Calculated results with some random noise added

Task: estimate the approximate HSE06 result for an Al atom occupying a Hf lattice site next to a Si atom occupying a Hf lattice site in HfO$_{2}$ (Pca2$_{1}$) (remark: the host may rearrange around Al_Hf–Si_Hf(+2); the host may rearrange around Al_Hf(+1)).
Answer: binding energy (positive if they attract) (Fermi level at the host's own trapped hole's level) 1 eV

Q: What does approximate HSE06 give for a Ge atom occupying a Ga lattice site next to a Ga vacancy defect in GaN?
A: The binding energy (positive if they attract) (Fermi level at the conduction band's bottom) is 1.29 eV.

Task: estimate the approximate HSE06 result for a Ti atom occupying a Zr lattice site next to an Y atom occupying a Zr lattice site in monoclinic ZrO$_{2}$.
Answer: binding energy (positive if they attract) (Ti_Zr(-1) + Y_Zr(-1) → Ti_Zr–Y_Zr(-2)) 0.23 eV

Q: What does approximate HSE06 give for an Al atom occupying a Si lattice site next to an O atom occupying a C lattice site in 3C-SiC (F$\bar{4}$3m) (remark: Al_Si(0) may not be converged)?
A: The binding energy (positive if they attract) (between neutral defects) is 2.97 eV.